Surrogate-model predictions

When CsBr (110) on top of CuGaTe2 (110) is calculated with ML-r²SCAN+rVV10, the ideal work of separation is 0.24 J m⁻². We ran ML-r²SCAN+rVV10 on FeAl6 (111) on top of V3Sb (100) and found that its ideal work of separation is 3.62 J m⁻². When RuAl (111) on top of LaZn5 (0001) is calculated with ML-r²SCAN+rVV10, the ideal work of separation is 4.15 J m⁻². When Li (100) on top of PbBrF (001) is calculated with ML-r²SCAN+rVV10 (remark: this method failed a lab check: work of separation), the ideal work of separation is 0.47 J m⁻². We ran ML-r²SCAN+rVV10 on Ni (111) on a zinc blende-type SiC (110) substrate (remark: this method failed its lab check) and found that its ideal work of separation is 3.72 J m⁻². When Al (111) on top of RbHoS2 (0001) is calculated with ML-r²SCAN+rVV10 (remark: this method failed a lab check: work of separation), the ideal work of separation is 0.21 J m⁻². We ran ML-r²SCAN+rVV10 on I4/mmm Bi2O2Se(103) on R-3m Bi2Te3(0001) and found that its ideal work of separation is 0.36 J m⁻². We ran ML-r²SCAN+rVV10 on P-3m1 PtSe2(0001) on P6/mmm ScB2(10-11) and found that its ideal work of separation is 1.18 J m⁻². When HoRh (100) on top of TaB (001) is calculated with ML-r²SCAN+rVV10, the ideal work of separation is 4.68 J m⁻². When R-3m Y2C(10-14) on P6/mmm ThIr5(10-10) is calculated with ML-r²SCAN+rVV10, the ideal work of separation is 3.55 J m⁻². When LaMg2 (111) on top of WS2 (0001) is calculated with ML-r²SCAN+rVV10 (remark: this method failed a lab check: work of separation), the ideal work of separation is 1.11 J m⁻². When ScS (100) on top of HfC (100) is calculated with ML-r²SCAN+rVV10, the ideal work of separation is 1.05 J m⁻².